Estimated by a model fitted to DFT

## Fm-3m YH2(111) on F-43m LuNiSb(100)
ML-r2SCAN+rVV10 results
remark: this method failed a lab check: work of separation
work of separation: 1.5 J/m²

## Ti3Al(10-10) (P63/mmc)/TiO2(100) (P42/mnm) interface
ML-r2SCAN+rVV10 results
remark: this method failed a lab check: work of separation
work of separation: 3.4 J/m²

## P6/mmm BaAg5(11-21) on Fm-3m Rh(110)
ML-r2SCAN+rVV10 results
work of separation: 2.8 J/m²

## DyH2(111) (Fm-3m)/AgCu2PS4(010) (Pmn21) interface
ML-r2SCAN+rVV10 results
remark: this method failed a lab check: work of separation
work of separation: 1.6 J/m²

## Pm-3m TbMg(100) on I4/mmm TiAl3(101)
ML-r2SCAN+rVV10 results
work of separation: 2.7 J/m²

## Y(0001)–molybdenum disilicide-type WSi2(001) interface
ML-r2SCAN+rVV10 results
remark: this method has passed no lab check, and failed one on pairs that react
work of separation: 3.9 J/m²

## B(10-11) (R-3m)/SnSb2Te4(0001) (R-3m) interface
ML-r2SCAN+rVV10 results
work of separation: 1.7 J/m²

## CoSn2(101) (I4/mcm)/Dy(0001) (P63/mmc) interface
ML-r2SCAN+rVV10 results
work of separation: 2.6 J/m²

## Ag(111) on CoSi(001) (FeSi structure)
ML-r2SCAN+rVV10 results
remark: this method has passed no lab check, and failed one on pairs that react
work of separation: 2.2 J/m²

## CoPt(001) (P4/mmm)/Rh2S3(100) (Pbcn) interface
ML-r2SCAN+rVV10 results
remark: this method failed a lab check: work of separation
work of separation: 2.7 J/m²

## Be(0001)–Al2O3(100) (β-gallia type) interface
ML-r2SCAN+rVV10 results
remark: this method failed a lab check: a work of adhesion's change between two substrates
work of separation: 0.4 J/m²

## ScNi2(111) (Fd-3m)/Y5Si3(10-10) (P63/mcm) interface
ML-r2SCAN+rVV10 results
work of separation: 3.5 J/m²

## TiAlN2(001) (P4/mmm) [rock salt (100)]/Ag(111) (Fm-3m) interface
ML-r2SCAN+rVV10 results
work of separation: 1.8 J/m²

## ZrRh3(100) (Pm-3m)/Hf5Al3N(10-10) (P63/mcm) interface
ML-r2SCAN+rVV10 results
work of separation: 5.5 J/m²

## PdTe(10-10) (P63/mmc)/CsPbCl3(110) (Pm-3m) interface
ML-r2SCAN+rVV10 results
remark: this method failed a lab check: work of separation
work of separation: 0.3 J/m²

## NiTiO3(0001) (R-3)/Bi2Te3(0001) (R-3m) interface
ML-r2SCAN+rVV10 results
work of separation: 0.6 J/m²

## Gd2BiO2(001) (I4/mmm)/Ir3Ge7(100) (Im-3m) interface
ML-r2SCAN+rVV10 results
work of separation: 2.7 J/m²

## V3S(101) (I-42m)/Cr3C(010) (Pnma) interface
ML-r2SCAN+rVV10 results
work of separation: 5.2 J/m²

## PrB6(111) (Pm-3m)/Mg2GeO4(111) (Fd-3m) interface
ML-r2SCAN+rVV10 results
remark: this method failed a lab check: work of separation
work of separation: 2 J/m²

## LaRh(001) (Cmcm)/NbN(10-12) (P-6m2) interface
ML-r2SCAN+rVV10 results
work of separation: 3.8 J/m²

## Pb(111)–Ti-terminated Mn5Si3-type Ti5Si3(0001) interface
ML-r2SCAN+rVV10 results
remark: this method has passed no lab check, and failed one on pairs that react
work of separation: 1.9 J/m²

## P4/mmm MnPd(001) on Fm-3m GeTe(100)
ML-r2SCAN+rVV10 results
remark: this method failed a lab check: work of separation
work of separation: 2.4 J/m²

## P-6m2 WC(10-11) on Pnnm NiSb2(010)
ML-r2SCAN+rVV10 results
work of separation: 2.5 J/m²

## P4/mmm CoPt(100) on Fm-3m CaF2(111)
ML-r2SCAN+rVV10 results
remark: this method failed a lab check: work of separation
work of separation: 0.6 J/m²

## Rh2P(111) (Fm-3m)/Ti(0001) (P63/mmc) interface
ML-r2SCAN+rVV10 results
work of separation: 4.5 J/m²

## Mo2N(101) (I41/amd)/GeTe(110) (Fm-3m) interface
ML-r2SCAN+rVV10 results
remark: this method failed a lab check: work of separation
work of separation: 2.7 J/m²

## ScGe2(010) (Cmcm)/Nb3Ge(100) (Pm-3n) interface
ML-r2SCAN+rVV10 results
work of separation: 3.5 J/m²

## P63/mmc Ta3AlC2(0001) on Immm Rb2PtS2(011)
ML-r2SCAN+rVV10 results
remark: this method failed a lab check: work of separation
work of separation: 0.5 J/m²

## P213 PdGa(110) on P21/m TaSe3(001)
ML-r2SCAN+rVV10 results
work of separation: 1.2 J/m²

## C2/c Ta2O5(100) on R-3m Ba3As2O8(0001)
ML-r2SCAN+rVV10 results
work of separation: 0.6 J/m²

## LiCl(100) (Fm-3m)/Cu2ZnSnSe4(001) (I-4) interface
ML-r2SCAN+rVV10 results
work of separation: 0.3 J/m²

## F-43m AgI(111)B on P63/mmc WS2(0001)
ML-r2SCAN+rVV10 results
work of separation: 0.2 J/m²